- Cs3TlAu6S5 (cesium thallium gold sulfide) (P31m, No. 157): ML-r2SCAN and r2SCAN+rVV10 electronic part of the relative permittivity (ε_el) 4.8
- C14H13IN2O3 (P-1, No. 2): ML-r2SCAN+rVV10 formation enthalpy -0.1 eV/atom
- AgNaGe4 (silver sodium germanide) (I-4m2, No. 119): ML-DFT (r2SCAN) unscreened plasma frequency 4.2 eV
- EuTi2Sb (Fm-3m): ML-r2SCAN, quasi-harmonic to first order r2SCAN-calculated average linear thermal expansivity at T = 300 K 13 10⁻⁶/K
- CuTe(001)/BeO(0001)A interface: ML-r2SCAN+rVV10 with HSE06 band edges (remark: this method failed a lab check) n-type Schottky barrier 5.6 eV
- Sc2Sn13Pd6Ru8Pt2 (P63/mmc): ML-DFT (r2SCAN) estimated VBM–CBM gap 0.0 eV
- Eu8HfPb7O24 (europium hafnium lead oxide) (I4/mmm, No. 139): ML-hybrid DFT (HSE06) estimated VBM–CBM gap 0.0 eV
- K2Sn2O3 (potassium tin oxide) (Pnma, No. 62): ML-DFT (r2SCAN) low-frequency dielectric constant 8
- Pt7Cu on Ge(110): ML-r2SCAN with HSE06 band edges (remark: this method failed a lab check) n-type Schottky barrier 0.6 eV
- Zn4V2O9 (zinc vanadium oxide) (P-3c1, No. 165): ML-hybrid DFT (HSE06) estimated VBM–CBM gap 2.9 eV
- melt-quenched amorphous In-La-Sr-O (cation ratio In:La:Sr = 47:44:9): ML-DFT (r2SCAN) (remark: a learned potential made the glass) estimated electronic band gap taking tail states into account 3.1 eV
- ruthenium disulfide (Pa-3, No. 205), P(S) defect, in the growth that favours it most: ML-r2SCAN with HSE06 band edges (remark: further charges may be stable) midgap formation energy 1.1 eV